# Neural-network predictions for materials that may not exist (not calculations)

With ML-r2SCAN, we obtain for ScVPd₂Sb₂ in Pmn2₁, no. 31 a C11 of 164 GPa.

Calculations on Ba₂CuMgMn₂F₁₄ in P1̄, no. 2 with ML-r2SCAN+U yield a C11 of 97 GPa.